Machine-learning estimates, not calculations

[surrogate r2SCAN+rVV10] fcc Cu(100)/orthorhombic NaAlF4(010) (remark: this method failed a lab check: work of separation): work of separation = 0.3 J/m²